Surrogate-model predictions for possibly hypothetical materials (not simulated directly).

Q: What does ML-r2SCAN+rVV10 give for a Ba2CdSb2(111) slab [P21/c, monoclinic]?
A: The surface formation energy is 0.56 J/m².